SbCrO₄ [I4₁md], (110) surface plane, from the bulk band edges by ML-r2SCAN+U => ionization potential 7.48 eV
GaAs0.875P0.125/Al0.6875Ga0.3125As0.625Sb0.375 on GaAs(001) by ML-HSE06 + spin-orbit coupling (remark: this method failed a lab check) => electron barrier from the first layer into the second 0.12 eV
BeSiN₂ (beryllium silicon nitride) [Pna2₁], Ni on the Be site (NiBe) by ML-r2SCAN with HSE06 band edges (remark: further charges may be stable) => transition level above valence band (0/-1) 4.09 eV
MoB₃As₅ [P3m1], Si on the B site (SiB), in the growth environment that most promotes this defect by ML-r2SCAN+rVV10 with HSE06 band edges (remark: further charges may be stable) => formation energy with Fermi level in mid gap 1.40 eV
a-Ge₀.₀₃Te₀.₄₉Se₀.₄₈ by ML-r2SCAN+rVV10 (remark: a learned potential made the glass) => formation energy 0.08 eV/atom
La₃Ga₄ [Immm] by ML-DFT-r2SCAN => plasma frequency 2.31 eV
ZnCu3Sn3B8PbO24 [P-1], at 300 K by ML-DFT-r2SCAN => isotopically pure lattice thermal conductivity 4.8 W/(m K)
Ga₀.₅In₀.₅As/In₀.₅Al₀.₃₁₂₅Ga₀.₁₈₇₅As heterojunction, strained to InP (001) by ML-HSE06 + spin-orbit coupling (remark: this method failed a lab check) => hole barrier from the first layer into the second 0.17 eV
amorphous As53Al47 oxide by an ML model of a learned potential => density 3.28 g/cm³
Ga₂SiTe₆ [C2/c] by ML-r2SCAN and r2SCAN+rVV10 => static dielectric constant 15.0
BaCaAuSb [P4/nmm], (201) surface plane by ML-DFT-r2SCAN => surface energy 0.50 J/m²
Sc₂HfAl [P4/mmm] by ML-DFT-r2SCAN => estimated band gap 0.00 eV
La₃Ge₂ [P4/mbm], (201) surface plane by ML-DFT-r2SCAN => surface energy 0.89 J/m²
Sr₇Tc₈O₂₄ [P4̄m2], (101) surface plane by ML-DFT-r2SCAN => ionization potential 3.66 eV
a-Si₀.₁₇Te₀.₅₂Se₀.₁₅S₀.₁₆ by ML-DFT-HSE06 (remark: a learned potential made the glass) => estimated gap without tail states 1.71 eV
cubic MgPd(110) deposited on tetragonal CuGaS₂(101) by ML-r2SCAN+rVV10 (remark: this method failed a lab check) => work of separation 1.36 J/m²